Surrogate-model predictions

1. cubic CoAl (111) with a hexagonal NiAs (10-10) overlayer: ML-estimated r2SCAN+rVV10 W_sep 3.3 J m-2
2. Ca (001)–NaTaO3 (001) interface: ML-estimated r2SCAN+rVV10 (remark: this method failed a lab check: a work of adhesion's change between two substrates) W_sep 1.4 J m-2
3. β-Zr2N2S (0001) with a hexagonal NdGa2 (0001) overlayer: ML-estimated r2SCAN+rVV10 (remark: this method failed a lab check: work of separation) W_sep 2.1 J m-2
4. tetragonal PrOCl (001) with an orthorhombic CaAg (001) overlayer: ML-estimated r2SCAN+rVV10 (remark: this method failed a lab check: work of separation) W_sep 0.5 J m-2
5. Ru (0001)–KCl (001) interface: ML-estimated r2SCAN+rVV10 (remark: this method failed a lab check: a work of adhesion's change between two substrates) W_sep 0.5 J m-2
6. orthorhombic Ta5B6 (010) with a tetragonal Hf2Si (001) overlayer: ML-estimated r2SCAN+rVV10 W_sep 5.3 J m-2
7. tetragonal Sr2Nb5O9 (001) with a CsCl-type NdCd (100) overlayer: ML-estimated r2SCAN+rVV10 W_sep 1.9 J m-2
8. fcc Al (111) with a rhombohedral LiPb (11-20) overlayer: ML-estimated r2SCAN+rVV10 W_sep 1.1 J m-2
9. C49 ZrSi2 (001) with an orthorhombic Pd3B (001) overlayer: ML-estimated r2SCAN+rVV10 W_sep 3.2 J m-2
10. Pnma SrRuO3(100) on I-43d Y2C3(110): ML-estimated r2SCAN+rVV10 W_sep 3.5 J m-2
11. R3m MoS2(0001) on P63/mmc LaSeF(10-12): ML-estimated r2SCAN+rVV10 W_sep 0.4 J m-2
12. hexagonal YGa2 (11-20) with an orthorhombic PtSi (011) overlayer: ML-estimated r2SCAN+rVV10 W_sep 2.2 J m-2
13. Pmn21 Ag3PS4(100) on I4/mmm Ba2ZrO4(001): ML-estimated r2SCAN+rVV10 W_sep 0.8 J m-2
14. I4/mmm Ba4As2O(001) on F-43m ZnS(110): ML-estimated r2SCAN+rVV10 W_sep 1.1 J m-2
15. antifluorite Li2O (111) with a cubic LaPt2 (111) overlayer: ML-estimated r2SCAN+rVV10 (remark: this method failed a lab check: work of separation) W_sep 1.4 J m-2
16. monoclinic TaSb2 (20-1) with a cubic AcH2 (111) overlayer: ML-estimated r2SCAN+rVV10 W_sep 1.6 J m-2
17. tetragonal ZrO2 (001) with a rhombohedral Ni3C (11-23) overlayer: ML-estimated r2SCAN+rVV10 (remark: this method failed a lab check: work of separation) W_sep 1.6 J m-2
18. P213 RhSi(110) on I-4 BAsO4(100): ML-estimated r2SCAN+rVV10 (remark: this method failed a lab check: work of separation) W_sep 1.1 J m-2
19. hexagonal NbN (10-10) with a rutile RuO2 (101) overlayer: ML-estimated r2SCAN+rVV10 W_sep 1.1 J m-2
20. cubic GaN (110) with a cubic HoTl (111) overlayer: ML-estimated r2SCAN+rVV10 (remark: this method failed a lab check: work of separation) W_sep 2.3 J m-2
21. hexagonal YGa2 (11-20) with an orthorhombic HfTe5 (010) overlayer: ML-estimated r2SCAN+rVV10 W_sep 1.1 J m-2
22. In (101)–Nb2O5 (110) interface: ML-estimated r2SCAN+rVV10 (remark: this method failed a lab check: a work of adhesion's change between two substrates) W_sep 0.8 J m-2
23. SiC (100) (F-43m) with a brownmillerite Ba2In2O5 (100) overlayer: ML-estimated r2SCAN+rVV10 W_sep 4 J m-2
24. I-4 Zr3Te(100) on P42/n Zr3Ge(100): ML-estimated r2SCAN+rVV10 W_sep 3.3 J m-2
25. tetragonal Ta3B2 (111) with a tetragonal SrGa4 (103) overlayer: ML-estimated r2SCAN+rVV10 W_sep 2.8 J m-2
26. cubic BeSe (110) with a fcc Pt (111) overlayer: ML-estimated r2SCAN+rVV10 (remark: this method failed a lab check: work of separation) W_sep 1.6 J m-2
27. monoclinic MoO2 (10-1) with a L12 CuAu3 (111) overlayer: ML-estimated r2SCAN+rVV10 W_sep 0.9 J m-2
28. marcasite-type OsSb2 (110) with a cubic LaMg (110) overlayer: ML-estimated r2SCAN+rVV10 (remark: this method failed a lab check: work of separation) W_sep 2.1 J m-2
29. rhombohedral YOF (0001) with an orthorhombic BaAu2P4 (001) overlayer: ML-estimated r2SCAN+rVV10 W_sep 0.3 J m-2
30. tetragonal Sn (101) with a fcc Al (110) overlayer: ML-estimated r2SCAN+rVV10 W_sep 1.3 J m-2
31. I4/mmm Sr2ZnN2(110) on I-42d ZnCN2(110): ML-estimated r2SCAN+rVV10 W_sep 1.3 J m-2
32. Pm-3m TiIr3(100) on Pnma CaSnO3(010): ML-estimated r2SCAN+rVV10 (remark: this method failed a lab check: work of separation) W_sep 3.8 J m-2